Machine-learning estimates, not calculations

Compound & Method & Remark & Work of separation [J/m²] \\
\hline
hexagonal WN(0001)/bcc W(110) interface & ML-estimated r2SCAN+rVV10 & - & 7.39 \\
tetragonal Sn(110)/hexagonal PtSn(10-11) interface & ML-estimated r2SCAN+rVV10 & - & 2.2 \\
orthorhombic TiGe2(010)/trigonal GaPO4(0001) interface & ML-estimated r2SCAN+rVV10 & this method failed a lab check: work of separation & 1.78 \\
RuAl(110) on LaB6(111) (calcium hexaboride structure) & ML-estimated r2SCAN+rVV10 & this method has passed no lab check, and failed one on pairs that react & 2.6 \\
bcc W(110)/monoclinic TaON(111) interface & ML-estimated r2SCAN+rVV10 & this method failed a lab check: work of separation & 2.92 \\
P63/mmc Ti3Al(10-10) on Cmc21 MoP2(111) & ML-estimated r2SCAN+rVV10 & - & 3.84 \\
hexagonal AuSn(10-10)/orthorhombic FeP2(101) interface & ML-estimated r2SCAN+rVV10 & this method failed a lab check: work of separation & 1.6 \\
hexagonal WC(10-10)/rhombohedral CaPdF6(11-20) interface & ML-estimated r2SCAN+rVV10 & this method failed a lab check: work of separation & 1.26 \\
AlB2-type ThNi2(10-11)/C15 YPt2(110) interface & ML-estimated r2SCAN+rVV10 & - & 3.44 \\
rhombohedral Pt2Te3(0001)/rhombohedral GeTe(11-20) interface & ML-estimated r2SCAN+rVV10 & this method failed a lab check: work of separation & 0.38 \\
Ag(001)/Mg-terminated KMgF3(001) & ML-estimated r2SCAN+rVV10 & this method failed a lab check: a work of adhesion's change between two substrates & 0.47 \\
bcc Na(110)/orthorhombic OsP2(010) interface & ML-estimated r2SCAN+rVV10 & this method failed a lab check: work of separation & 1.41 \\
Ccce AuSn4(110) on Pm-3m PrMg(110) & ML-estimated r2SCAN+rVV10 & - & 1.99 \\
P6/mmm ThNi2(0001) on P213 PtAl(100) & ML-estimated r2SCAN+rVV10 & - & 3.59 \\
tetragonal Co2B(101)/β-W(100) interface & ML-estimated r2SCAN+rVV10 & - & 5.44 \\
orthorhombic PdGe(111)/orthorhombic TiSi(001) interface & ML-estimated r2SCAN+rVV10 & - & 2.79 \\